Rough figures, taken from calculations and perturbed at random

When a Mg_{Al}-Vac_{Al} pair in aluminum nitride is calculated with approximate HSE (remark: Mg_Al–v_Al can rearrange into a lower defect; v_Al can rearrange into a lower defect), the complex binding energy (positive = bound) for Mg_{Al}[-] + Vac_{Al}[2-] -> (Mg_{Al}-Vac_{Al})[3-] is -0.95 eV.
We ran approximate HSE on Ta on Hf's site in HfO2 in Pca21 and found that its trap level E_t − E_v (+/0) is 4.64 eV.
When C on O's site next to Fe on Ga's site in β-Ga2O3 in C2/m is calculated with approximate HSE (remark: the host may rearrange around C_O–Fe_Ga(+6); C_O–Fe_Ga(+6) may not be converged; the host may rearrange around C_O–Fe_Ga(+5); C_O–Fe_Ga(+5) may not be converged), the trap level E_t − E_v (6+/5+) is 1.39 eV.
When a S_{Si}-Vac_{Si} pair in silicon is calculated with approximate HSE, the complex binding energy (positive = bound) for S_{Si}[+] + Vac_{Si}[-] -> (S_{Si}-Vac_{Si})[0] is 3.11 eV.